Values estimated by a neural network for materials that may not exist:

ML-HSE06 run on In4PbBa5O12 (space group Cmmm) finished: formation energy = -2.1 eV per atom
ML-r²SCAN run on La6IrPt3 (space group P21/c) finished: formation energy = -1.0 eV per atom
ML-r2SCAN+U run on CrNbO5 (space group P21) finished: formation energy = -2.3 eV per atom
ML-r²SCAN run on LiLaSi2 (space group R3m) finished: formation energy = -0.6 eV per atom
ML-r²SCAN run on AlIn3Sr (space group I4mm) finished: formation energy = -0.4 eV per atom
ML-r2SCAN+rVV10 run on BiCsTe2 (space group P6_3/mmc) finished: formation energy = -0.7 eV per atom
ML-r²SCAN run on ZnFe5 (space group P-62m) finished: formation energy = 0.1 eV per atom
ML-r2SCAN+rVV10 run on CsSnBr2F (space group P21/m) finished: formation energy = -1.8 eV per atom
ML-r2SCAN+rVV10 run on DyLaO2Br2 (space group Pmma) finished: formation energy = -3.3 eV per atom
ML-r²SCAN run on W2Re4Ti3S18 (space group P-31m) finished: formation energy = -1.0 eV per atom
ML-r²SCAN run on Cr5CuO8 (space group P-6m2) finished: formation energy = -2.1 eV per atom
ML-r2SCAN+rVV10 run on C22H24N4NiO8 (space group P-1) finished: formation energy = -0.3 eV per atom
ML-r²SCAN run on HfLaPO5 (space group P4_2/m) finished: formation energy = -3.2 eV per atom
ML-r²SCAN run on W2YLiO8 (space group P2/c) finished: formation energy = -2.7 eV per atom
ML-r²SCAN run on CrSrTeO6 (space group P312) finished: formation energy = -2.0 eV per atom
ML-r²SCAN run on WV2S6 (space group P1) finished: formation energy = -1.0 eV per atom
ML-r²SCAN run on Mg3SbP (space group Ibca) finished: formation energy = -0.6 eV per atom
ML-r2SCAN+rVV10 run on ScLaSbAs (space group R3m) finished: formation energy = -1.5 eV per atom
ML-r2SCAN+rVV10 run on Hf5Sc2GeN7 (space group R-3m) finished: formation energy = -1.9 eV per atom
ML-r²SCAN run on Ta11Nb11Ni2N12 (space group Cm) finished: formation energy = -1.0 eV per atom
ML-r²SCAN run on Ag2As2Se5 (space group C2/m) finished: formation energy = 0.0 eV per atom
ML-r²SCAN run on Ti2ScBiCu2O9 (space group Cmmm) finished: formation energy = -2.3 eV per atom
ML-r²SCAN run on SnBa3 (space group Fd-3m) finished: formation energy = -0.5 eV per atom
ML-r²SCAN run on CaPdAl5 (space group P4/mmm) finished: formation energy = -0.4 eV per atom